{"formula": "MgZnMnTi3O8", "sg": "Immm", "xc": "ML-r²SCAN", "remark": "without LO-TO splitting", "highest-frequency Γ mode without LO–TO splitting [cm-1]": 660}
{"formula": "ZnTa2O6", "sg": "P42/mnm", "xc": "ML-HSE", "remark": "without LO-TO splitting", "highest-frequency Γ mode without LO–TO splitting [cm-1]": 894}
{"formula": "KAcSiS4", "sg": "P21", "xc": "ML-r2SCAN+rVV10", "remark": "without LO-TO splitting", "highest-frequency Γ mode without LO–TO splitting [cm-1]": 558}
{"formula": "SrB2O4", "sg": "Pccn", "xc": "ML-r2SCAN0", "remark": "without LO-TO splitting", "highest-frequency Γ mode without LO–TO splitting [cm-1]": 1503}